Estimates, from a fitted model

For each compound: ML-estimated formation enthalpy [eV/atom]; ML-estimated Knoop hardness [GPa]; ML-estimated incompressibility [GPa]
Sc₅Ni₃, -0.43, 4.56, 86
DyBiO3, -2.53, 5.1, 86
Mn₃Zn₀.₈Fe₀.₂O₇, -1.87, 10.0, 126
Na2CuSBr2O4, -1.54, 1.75, 25.4
Ba₂PbS₄, -1.53, 1.41, 34.9
Pr₂TiReO₇, -3.11, 10.0, 157
In₃O₄, -1.86, 8.3, 176
YbZn₄, -0.31, 2.97, 66
hexagonal Fe₅Co₃ (space group P6₃/mmc), -0.10, 2.90, 176
KPb₂Br₅, -1.23, 0.304, 15.8
Rb₂NBr₆, -0.81, 0.67, 13.0
Cs₅YPd₂N₁₂O₂₄, -0.82, 1.67, 24.7
NaLaO₂, -2.96, 4.22, 78
Eu₇Br₂F₁₂, -3.92, 2.82, 64
B₀.₂₅Sc₀.₇₅CoO₂.₉₉₂, -2.47, 14.5, 218
AlCaClO₄Si, -3.24, 5.9, 104
SbBrO, -1.13, 1.28, 25.0
K₂NbAlH₁₀, -0.23, 1.89, 20.7
tetragonal HgH (space group I4/mmm), 0.18, 0.71, 21.1
CeZr2O6 (space group C2/m), -3.73, 9.3, 156
trigonal HPt (space group P3̄m1), 0.08, 3.72, 211
Al₂Cr, -0.16, 5.1, 110
MgGa₂Cu, -0.19, 3.96, 76
Zn₀.₈₆Cd₀.₁₄O, -1.72, 4.53, 133
NNa₄Fe(SO₄)₂, -1.76, 2.09, 45.7
La₀.₀₅Nd₀.₉₅CoO₂.₉₈₅, -2.59, 12.0, 173
CuSnCl₆, -0.95, 1.18, 12.3
Si2Bi3S8Cl, -0.60, 1.49, 36.0
Cu2GeO3, -1.17, 4.56, 77
Rh₃P, -0.55, 6.0, 238
MgNiI₄, -0.70, 1.23, 17.9
Ni₇Rh₅, 0.00, 1.54, 218